Crystal	Space group	Functional	Formation energy with spin-orbit coupling [eV/atom]
tetragonal AgY<sub>2</sub>SnTe<sub>4</sub>	I-42m, No. 121	ML-r2SCAN+rVV10	-1.01
orthorhombic Sc<sub>3</sub>SbTe<sub>2</sub>	Immm, No. 71	ML-r2SCAN+rVV10	-1.27
cubic CaLaCuP	F-43m, No. 216	ML-DFT (r2SCAN)	-0.83
Ba3TlIr2O9	P63/mmc	ML-DFT (r2SCAN)	-1.83
trigonal TlRhIrO<sub>6</sub>	P312, No. 149	ML-DFT (r2SCAN)	-0.81
orthorhombic Mg<sub>2</sub>TiGa	Pmmn, No. 59	ML-DFT (r2SCAN)	-0.15
BMg2	R-3m	ML-DFT (r2SCAN)	-0.05
tetragonal Sr<sub>2</sub>MnTe<sub>2</sub>F<sub>2</sub>	P-4m2, No. 115	ML-DFT (r2SCAN)	-2.56
SiZn4Pd	F-43m	ML-DFT (r2SCAN)	-0.10
tetragonal CeAl<sub>2</sub>Si<sub>2</sub>	P4/nmm, No. 129	ML-DFT (r2SCAN)	-0.39
orthorhombic Co<sub>2</sub>SnIn	Pmmn, No. 59	ML-DFT (r2SCAN)	0.11
L10 NbIr	-	ML-DFT (r2SCAN)	-0.60
KYbSe2	R-3m	ML-DFT (r2SCAN)	-1.86
orthorhombic VCo<sub>4</sub>Pt<sub>5</sub>	Pmmm, No. 47	ML-DFT (r2SCAN)	-0.25
Hf2Ta2Pt	I4/mmm	ML-DFT (r2SCAN)	-0.45
monoclinic Ba<sub>4</sub>Zr<sub>3</sub>TiO<sub>12</sub>	P2/c, No. 13	ML-DFT (r2SCAN)	-3.54